Surrogate-model predictions

We ran ML-r2SCAN+rVV10 on P63/mmc Ru(0001) on Fm-3m GeTe(111) (remark: this method failed a lab check: work of separation) and found that its W_sep is 2.7 J/m².
We ran ML-r2SCAN+rVV10 on Co2Al9(001) (P21/c) covered by TiN(100) (Fm-3m) and found that its W_sep is 2.6 J/m².
We ran ML-r2SCAN+rVV10 on Cu2SnTe3(101) (Imm2) covered by CrB4(101) (Pnnm) and found that its W_sep is 1.6 J/m².
We ran ML-r2SCAN+rVV10 on Hf3Al3C5(0001) (P63/mmc) covered by V2AlC(0001) (P63/mmc) and found that its W_sep is 3.7 J/m².
When Pd3S(001) (Cmcm) covered by Zr2Ni(110) (I4/mcm) is calculated with ML-r2SCAN+rVV10, the W_sep is 4.5 J/m².
We ran ML-r2SCAN+rVV10 on I4/mcm Ta2B(001) on Fm-3m Pt(110) and found that its W_sep is 5.9 J/m².
We ran ML-r2SCAN+rVV10 on Bi2SiO5(110) (Cmc21) covered by Ru4Si3(001) (Pnma) (remark: this method failed a lab check: work of separation) and found that its W_sep is 2.1 J/m².
We ran ML-r2SCAN+rVV10 on BP(111)B (F-43m) covered by Ca3AsN(110) (Pnma) and found that its W_sep is 1.5 J/m².
When Sr(111)/CaSnO3(001) is calculated with ML-r2SCAN+rVV10 (remark: this method failed a lab check: a work of adhesion's change between two substrates), the W_sep is 2.3 J/m².
When Cmcm BaPd(010) on I-42d AgGaS2(110) is calculated with ML-r2SCAN+rVV10 (remark: this method failed a lab check: work of separation), the W_sep is 1.2 J/m².
We ran ML-r2SCAN+rVV10 on Fm-3m Th(100) on P63/mmc AuSn(10-10) and found that its W_sep is 2.7 J/m².
We ran ML-r2SCAN+rVV10 on Ca3WO6(10-1) (P21/c) covered by FeCo(110) (Pm-3m) (remark: this method failed a lab check: work of separation) and found that its W_sep is 1.7 J/m².
We ran ML-r2SCAN+rVV10 on Sr(10-11) (P63/mmc) covered by CoSn2(101) (I4/mcm) and found that its W_sep is 1.6 J/m².
We ran ML-r2SCAN+rVV10 on WTe2(001) (Pmn21) covered by RuAl(111) (Pm-3m) and found that its W_sep is 1.9 J/m².
When PbS(110) (Fm-3m) covered by AgGaSe2(101) (I-42d) is calculated with ML-r2SCAN+rVV10, the W_sep is 0.5 J/m².
When CuPd(110)/B-terminated YB2(0001) is calculated with ML-r2SCAN+rVV10 (remark: this method has passed no lab check, and failed one on pairs that react), the W_sep is 4.7 J/m².